Source of all values: a machine-learned model estimating the named method's output, not calculations or measurements. Some random noise has been added.

This section concerns ZrSiO4 with Mg at a site normally held by Si sitting right next to B at an interstitial site, whose pairing energy (isolated neutral defects minus neutral pair, positive if bound) in surrogate HSE06 is 8.3 eV.
Surrogate r2SCAN puts the relaxed work of separation (cost per unit area of detaching the film, with the impurity on the more favourable face) for the In(101)/zircon-type ScPO4(100) stack with a sheet density of 1.2e15 Mn atoms per cm² between the layers (remark: not checked against measurements) at 0.1 J/m².
This section concerns the V_As defect next to one Na atom in an interstitial position in AlAs, whose pairing energy (isolated neutral defects minus neutral pair, positive if bound) in surrogate HSE06 is 2.0 eV.
The surrogate r2SCAN data give the minimum segregation energy (interface minus semiconductor interior, at the most favourable site) for Sc3Si5 on SiGe(001) with As occupying one Si site at the interface (remark: an idealized interface) as about -1.5 eV.
